1. rubidium tungsten oxide (RbWO3) (#194), (10-10) slab: ML-r2SCAN+rVV10 work function 2.21 eV
2. AgAlSb2Se6 (#5): ML-r2SCAN and r2SCAN+rVV10 static k value 21.1
3. TiB12 (I-42m): ML-DFT (r2SCAN) estimated band-gap energy 0.00 eV
4. LuMnGa (Pnma): ML-DFT (r2SCAN) heat of formation -0.50 eV/atom